Crystal & Functional & Remark & n-SBH [eV] \\
\hline
zinc sulfide (001)–Nb3Rh interface & ML-r2SCAN with HSE06 band edges & this method failed a lab check & 1.1 \\
β-Ga2O3 (100)–ruthenium interface & ML-r2SCAN with HSE06 band edges & this method failed a lab check & 0.6 \\
β-Ga2O3 (100)–zirconium interface & ML-r2SCAN with HSE06 band edges & this method failed a lab check & 0.1 \\
silicon (110)–pentatungsten trisilicide interface, with interfacial Pt & ML-r2SCAN with HSE06 band edges & this method failed a lab check & 0.7 \\
AlGaAs2 (110)–niobium nitride interface & ML-r2SCAN with HSE06 band edges & this method failed a lab check & 1.0 \\
aluminum antimonide (110)–Ta2Se interface & ML-r2SCAN with HSE06 band edges & this method failed a lab check & 1.1 \\
indium phosphide (110)–Nb3Os interface & ML-r2SCAN with HSE06 band edges & this method failed a lab check & 0.3 \\
AlGaAs2 (001)–niobium monoboride interface & ML-r2SCAN with HSE06 band edges & this method failed a lab check & 0.9 \\
germanium (111)–Re3B interface & ML-r2SCAN with HSE06 band edges & this method failed a lab check & 0.6 \\
ErPt3 on β-Ga2O3(100) & ML-r2SCAN with HSE06 band edges & this method failed a lab check; 4f levels left out & 0.4 \\
O-terminated diamond (001)–rhodium germanide interface & ML-r2SCAN with HSE06 band edges & this method failed a lab check & 3.2 \\
gallium nitride (000-1)–yttrium arsenide interface & ML-r2SCAN with HSE06 band edges & this method failed a lab check & 0.7 \\
diamond (001)–Zr5Ge3 interface & ML-r2SCAN with HSE06 band edges & this method failed a lab check & 4.0 \\
ScPd on AlGaN2(0001) & ML-r2SCAN with HSE06 band edges & this method failed a lab check & 1.5 \\
cadmium sulfide (000-1)–Nb2Se3 interface & ML-r2SCAN with HSE06 band edges & this method failed a lab check & 0.7 \\
silicon (001)–ScPd3 interface, with interfacial W & ML-r2SCAN with HSE06 band edges & this method failed a lab check & 0.5 \\
N-terminated diamond (001)–Ni4B3 interface & ML-r2SCAN with HSE06 band edges & this method failed a lab check & 3.2 \\
Ta2B on Ge(001) & ML-r2SCAN with HSE06 band edges & this method failed a lab check & 0.5 \\
silicon (001)–BaSi6 interface, with interfacial Au & ML-r2SCAN with HSE06 band edges & this method failed a lab check & 0.5 \\
boron arsenide (001)–Zr2Cu interface & ML-r2SCAN with HSE06 band edges & this method failed a lab check & 1.0 \\
silicon (111)–PdCoO2 interface, with interfacial S & ML-r2SCAN with HSE06 band edges & this method failed a lab check & 0.2 \\
3C-SiC (001)–niobium monosulfide interface & ML-r2SCAN with HSE06 band edges & this method failed a lab check & 0.1 \\
O-terminated diamond (001)–BePd interface & ML-r2SCAN with HSE06 band edges & this method failed a lab check & 3.1 \\
SiGe (110)–magnesium diboride interface & ML-r2SCAN with HSE06 band edges & this method failed a lab check & 0.7 \\